Estimated by a model fitted to DFT

[ML-predicted DFT-HSE06] m-HfO2, Li-H pair (Li(i)–H(i)) (remark: shallow levels aren't counted): (2+/0) charge transition level above the VBM = 3.71 eV
[ML-predicted DFT-HSE06] zinc blende SiC, H-Hf pair (H(i)–Hf(C)): binding energy of the complex (energy released on pairing) for neutral pair from neutral constituents = 1.42 eV